These calculated values have been blurred a little, so none is exact

Calculations on the N_O-N_O pair in anatase TiO2 in I41/amd with approximate HSE06 (remark: N_O–N_O(+8) has rearranged away from the named sites; N_O–N_O(+8) may not be converged; N_O–N_O(+6) may not be converged; a level of N_O–N_O may be missing) yield a +8/+6 thermodynamic level (from VBM) of 1.29 eV.
Calculations on Ga_Y with a neighbouring V_Y in charge state -3 in Y2O3 in Ia-3 (bixbyite) with approximate HSE06 yield a hopping barrier for long-range diffusion (in all three dimensions) of 2.21 eV.
Calculations on Cu migration by the interstitial mechanism in BN in F-43m (zinc-blende, charge +1) with approximate r2SCAN yield a migration barrier (in all three dimensions) of 0.67 eV.
Calculations on substitutional scandium on the hafnium sublattice next to silicon at a hafnium site in polar orthorhombic HfO2 with approximate HSE06 (remark: the host may rearrange around Sc_Hf–Si_Hf(+1)) yield a complex binding energy, Sc_Hf(0) + Si_Hf(+1) → Sc_Hf–Si_Hf(+1) of 0.3 eV.
Calculations on Hf on Ge's site next to N on O's site in alpha-quartz GeO2 in P3121 with approximate HSE06 yield a neutral complex dissociation energy of -0.66 eV.
Calculations on the Ga_Zn-O_i pair in crystalline InGaZnO4, with Ga and Zn ordered in rows with approximate HSE06 yield a binding energy of the pair in charge state -1 of 1.64 eV.
Calculations on interstitial F next to interstitial H in fluorite CaF2 with approximate HSE06 yield an energy of the 0/-2 transition above the valence band top of 6.55 eV.
Calculations on interstitial Ge, q = +4 in Al2O3 in R-3c (corundum) with approximate HSE06 yield a migration barrier (in all three dimensions) of 3.37 eV.
With approximate HSE06, we obtain for N on O's site next to a vacancy of O in orthorhombic Si2N2O a transition level above valence band (+2/+1) of 1.29 eV.
Calculations on Ca at a Ga site in monoclinic Ga2O3 with approximate HSE06 yield a 0/-1 thermodynamic level (from VBM) of 0.79 eV.
With approximate r2SCAN, we obtain for the interstitial Br atom with charge +1 in zinc-blende ZnSe a long-range migration barrier (in all three dimensions) of 0.52 eV.
Calculations on Br atom at an interstitial site, q = -1 in orthorhombic YF3 with approximate HSE06 yield a kinetic barrier to long-range diffusion (within the (1 0 0) plane) of 1.2 eV.
Calculations on C at a S site paired with a Re atom occupying a Mo site in molybdenite (MoS2) in P63/mmc with approximate HSE06 (remark: the donor level of Re_Mo is probably too deep) yield an association energy for C_S(0) + Re_Mo(+1) → C_S–Re_Mo(+1) of 0.7 eV.
Calculations on interstitial Ru diffusion in Y3Al5O12 in Ia-3d (garnet, charge +1, unpaired electrons: 1) with approximate r2SCAN yield an energy barrier for diffusion (excluding formation) (along [1 1 1]) of 1.12 eV.
With approximate HSE06, we obtain for Sb on Si's site next to a vacancy of Si in c-Si a +1/0 level relative to the VBM of -0.21 eV.
With approximate r2SCAN, we obtain for Zn interstitial, q = +2 in monoclinic ZrO2 an activation energy for migration (within the (1 0 0) plane) of 2.54 eV.
With approximate HSE06, we obtain for gallium replacing a silicon atom next to magnesium at a silicon site in low quartz (SiO2) (remark: Ga_Si–Mg_Si(-3) may not be converged) an energy of the -2/-3 transition below the conduction band bottom of 3.1 eV.
With approximate HSE06, we obtain for vacancy-assisted Hf on In sites (with V_In) in charge state -2 in InP in F-43m (zinc-blende) a migration enthalpy (in all three dimensions) of 1.63 eV.
With approximate HSE06, we obtain for the nearest-neighbour pair of a single Al atom replacing Ga and F occupying one N site in wurtzite GaN a binding energy of the pair in charge state 0 of -0.06 eV.
Calculations on B_i [-1] in ZnS in F-43m (zinc-blende) with approximate r2SCAN yield a migration barrier (in all three dimensions) of 0.56 eV.
Calculations on a complex of S replacing a C atom and a vacant C site in C in Fd-3m with approximate HSE06 yield a binding energy (positive if they attract) (S_C(+1) + v_C(-1) → S_C–v_C(0)) of 9.67 eV.
With approximate HSE06, we obtain for the 1NN complex of Be substituting for B with the Be-on-B substitution in cubic BAs in F-43m a neutral binding energy of -0.27 eV.
With approximate HSE06, we obtain for the O vacancy paired with the O vacancy in A-type La2O3 a binding energy with pair and constituents neutral of -0.36 eV.
With approximate HSE06, we obtain for the N_O-V_O pair in cubic Sc2O3 a reaction energy gain for N_O(-1) + v_O(0) → N_O–v_O(-1) of -0.02 eV.